Neural-network predictions

RbSi3BO8 (space group C2, monoclinic)
functional: ML-DFT-r2SCAN
electronic permittivity: 2.46

Ca2O(SO4) (space group P21/c, monoclinic)
functional: ML-DFT-HSE06
electronic permittivity: 2.61